junction between InₓGa₁₋ₓP (x = 0.0625) and InₓAl₁₋ₓP (x = 0.1875), (110) orientation, at the in-plane lattice constant of Ge; ML-HSE06 + SOC (remark: this method failed a lab check); conduction band offset ΔEc (positive if lower in In₀.₀₆₂₅Ga₀.₉₃₇₅P) -0.16 eV
junction between HgₓCd₁₋ₓTe (x = 0.6875) and MgS₁₋ₓTeₓ (x = 0.625), (001) orientation, at the in-plane lattice constant of MgSe₀.₆₈₇₅Te₀.₃₁₂₅; ML-HSE06 + SOC (remark: this method failed a lab check); conduction band offset ΔEc (positive if lower in Hg₀.₆₈₇₅Cd₀.₃₁₂₅Te) 1.50 eV
In0.3125Al0.6875As0.5625Sb0.4375/InAs on GaSb(001); ML-HSE06 + SOC (remark: this method failed a lab check); conduction band offset ΔEc (positive if lower in In₀.₃₁₂₅Al₀.₆₈₇₅As₀.₅₆₂₅Sb₀.₄₃₇₅) -1.06 eV
junction between AlAs and InₓGa₁₋ₓP (x = 0.9375), (110) orientation, at the in-plane lattice constant of In₀.₀₃Al₀.₉₇P; ML-HSE06 + SOC (remark: this method failed a lab check); conduction band offset ΔEc (positive if lower in AlAs) -0.08 eV
junction between InₓGa₁₋ₓAs (x = 0.1875) and Si₁₋ₓGeₓ (x = 0.0625), (001) orientation, at the in-plane lattice constant of Si; ML-HSE06 + SOC (remark: this method failed a lab check); conduction band offset ΔEc (positive if lower in In₀.₁₈₇₅Ga₀.₈₁₂₅As) -0.22 eV
junction between Ge and AlP, (110) orientation, at the in-plane lattice constant of GaAs; ML-HSE06 + SOC (remark: this method failed a lab check); conduction band offset ΔEc (positive if lower in Ge) -0.27 eV
junction between MgS₁₋ₓTeₓ (x = 0.125) and GaP, (110) orientation, at the in-plane lattice constant of GaAs₀.₂₅P₀.₇₅; ML-HSE06 + SOC (remark: this method failed a lab check); conduction band offset ΔEc (positive if lower in MgS₀.₈₇₅Te₀.₁₂₅) 0.11 eV
junction between In₀.₈₇₅Ga₀.₁₂₅As₀.₅Sb₀.₅ and InₓAl₁₋ₓAs (x = 0.0625), (110) orientation, at the in-plane lattice constant of GaSb; ML-HSE06 + SOC (remark: this method failed a lab check); conduction band offset ΔEc (positive if lower in In₀.₈₇₅Ga₀.₁₂₅As₀.₅Sb₀.₅) 0.43 eV
junction between AlSb and In₀.₅₆₂₅Al₀.₁₈₇₅Ga₀.₂₅As, (001) orientation, at the in-plane lattice constant of InP; ML-HSE06 + SOC (remark: this method failed a lab check); conduction band offset ΔEc (positive if lower in AlSb) -0.72 eV
junction between AlAs₁₋ₓPₓ (x = 0.75) and Si, (110) orientation, at the in-plane lattice constant of GaAs; ML-HSE06 + SOC (remark: this method failed a lab check); conduction band offset ΔEc (positive if lower in AlAs₀.₂₅P₀.₇₅) -0.20 eV
GaSb/In0.375Al0.625As0.5Sb0.5 on In0.7Al0.3As(001); ML-HSE06 + SOC (remark: this method failed a lab check); conduction band offset ΔEc (positive if lower in GaSb) 0.01 eV
junction between InₓGa₁₋ₓAs (x = 0.875) and AlₓGa₁₋ₓSb (x = 0.6875), (001) orientation, at the in-plane lattice constant of GaSb; ML-HSE06 + SOC (remark: this method failed a lab check); conduction band offset ΔEc (positive if lower in In₀.₈₇₅Ga₀.₁₂₅As) 1.40 eV